Machine-learning estimates, not calculations

zircon-type HfSiO4 in I41/amd, No. 141, Au interstitial migration, q = 0 | ML-estimated hybrid DFT (HSE06) | migration barrier 0.27 eV
β-Ga2O3 in C2/m, No. 12, Ta interstitial migration, q = +2 | estimated DFT (r2SCAN) | migration barrier 1.16 eV
Cd1 Te1, Hf interstitial migration, q = +4 | ML-predicted DFT (r2SCAN) | migration barrier 1.54 eV
tetragonal ZrO2 in P42/nmc, No. 137, C interstitial migration, q = -2 | ML-estimated hybrid DFT (HSE06) | migration barrier 1.59 eV
rutile TiO2 in P42/mnm, No. 136, diffusion of the P(O)-V(O) complex, q = -1 | surrogate DFT (r2SCAN) | migration barrier 2.64 eV
fluorite-type CaF2 in Fm-3m, No. 225, Te interstitial migration, q = 0 | estimated hybrid DFT (HSE06) | migration barrier 0.9 eV
GaP in F-43m, C migration by the interstitial mechanism, zinc-blende, charge -2 | estimated hybrid DFT (HSE06) | migration barrier 1.19 eV
WSe2 in P63/mmc, Pd migration by the interstitial mechanism, bulk 2H, charge 0 | ML-estimated DFT (r2SCAN) | migration barrier 1.03 eV